ML estimates for possibly hypothetical materials (not simulated directly).

With ML-r2SCAN+rVV10, we obtain for amorphous Al47In19Se34 (remark: a learned potential made the glass) a Young's modulus of 54 GPa.